# Values estimated by a neural network for known or invented materials

CrNi2Pd3Pt6Rh12 [P4/mmm]
functional: ML-r²SCAN
enthalpy of formation: -0.04 eV per atom

Pd4V5Ga [P4/mmm]
functional: ML-r²SCAN
ħω_p: 3.13 eV